These calculated values have been blurred a little, so none is exact.

Question: For the ZnS0.4375Se0.5625/Zn0.375Cd0.625S heterojunction grown on ZnSe(001), what is the electron barrier from ZnS0.4375Se0.5625 into Zn0.375Cd0.625S in approximate HSE06 + SOC? Answer: about -0.63 eV.
With approximate HSE06 + SOC, the electron barrier from In0.3125Al0.5Ga0.1875As into AlAs for the In0.3125Al0.5Ga0.1875As/AlAs heterojunction grown on GaAs(001) is 0.2 eV.
Approximate HSE06 + SOC | the In0.4375Al0.5625P/Al0.75Ga0.25As heterojunction grown on Al0.75Ga0.25As(110) | electron barrier from In0.4375Al0.5625P into Al0.75Ga0.25As | 0.4 eV
In this work, the electron barrier from Al0.75Ga0.25Sb into AlAs0.125Sb0.875 for the Al0.75Ga0.25Sb/AlAs0.125Sb0.875 heterojunction grown on GaSb(001) at the approximate HSE06 + SOC level is -0.17 eV.
According to approximate HSE06 + SOC, the electron barrier from Al0.375Ga0.625N into In0.0625Ga0.9375N for Al0.375Ga0.625N/In0.0625Ga0.9375N on GaN(0001) equals -0.7 eV.
According to approximate HSE06 + SOC, the electron barrier from Cd0.4375Mg0.5625Se into MgS0.0625Se0.4375Te0.5 for the Cd0.4375Mg0.5625Se/MgS0.0625Se0.4375Te0.5 heterojunction grown on CdSe(110) equals about 0.7 eV.
Within the approximate HSE06 + SOC approximation, the electron barrier from In0.1875Al0.375Ga0.4375As into In0.1875Al0.5625Ga0.25As0.875Sb0.125 for In0.1875Al0.375Ga0.4375As/In0.1875Al0.5625Ga0.25As0.875Sb0.125 on In0.3125Al0.6875As(110) takes the value about 0.3 eV.
The electron barrier from Zn0.6875Cd0.3125S0.625Te0.375 into Hg0.125Zn0.8125Cd0.0625S0.9375Te0.0625 for Zn0.6875Cd0.3125S0.625Te0.375/Hg0.125Zn0.8125Cd0.0625S0.9375Te0.0625 on ZnSe(001), according to approximate HSE06 + SOC, is -0.05 eV.
Question: For the CdS0.5Se0.5/AlAs0.1875P0.25Sb0.5625 heterojunction grown on InP(110) (remark: this method failed a lab check: barrier for electrons), what is the electron barrier from CdS0.5Se0.5 into AlAs0.1875P0.25Sb0.5625 in approximate HSE06 + SOC? Answer: 1.14 eV.
Entry for ZnO/Cd0.25Zn0.75O on In0.3125Ga0.6875N(0001): approximate HSE06 + SOC electron barrier from ZnO into Cd0.25Zn0.75O = -0.33 eV.
Our approximate dielectric-dependent hybrid + SOC estimate of the electron barrier from Ba0.5Ca0.5TiO3 into KTaO3 for the Ba0.5Ca0.5TiO3/KTaO3 heterojunction grown on SrTiO3(001) (remark: this method failed a lab check: barrier for electrons) is about -0.06 eV.
For reference, the approximate HSE06 + SOC electron barrier from Zn0.1875Mg0.8125Se into Hg0.6875Zn0.125Cd0.1875S for Zn0.1875Mg0.8125Se/Hg0.6875Zn0.125Cd0.1875S on InP(001) is -1.61 eV.
